To the reader: each result here is what a machine-learned model estimates the named functional would give, not a calculation or measurement. Some random noise has been added.

Entry for B on the Si sublattice at an interface site in the YGe (CrB type)/Si(110) stack (remark: an idealized interface): surrogate r2SCAN segregation energy (final minus initial energy as the dopant leaves the semiconductor interior for the best interface site) = -1.2 eV.
The solute segregation energy (energy with the dopant at its preferred interface site less that with it in the semiconductor) obtained with surrogate r2SCAN for the Ni3Sn4/Si(111) interface with Ga at a site normally held by Si (remark: an idealized interface) is -1.1 eV.
With exchange and correlation described by surrogate r2SCAN, the interfacial segregation energy (energy at the preferred interface site, taking the semiconductor interior as zero) for In substituting for Si at the plane of contact between amorphous Al2Mg2O5 and Si(001) (remark: an idealized interface; a learned potential made the glass) is -0.7 eV.
For the Sb-on-Si substitution at the boundary between SiGe(001) and a film of V (bcc) (remark: an idealized interface), we find the surrogate r2SCAN segregation energy to be -0.8 eV.
